Estimates for ideal, clean interfaces

crystal  functional  work of separation [J/m²]
Li2CN2(101) on a La2SiO5(10-1) substrate  estimated r2SCAN+rVV10  0.9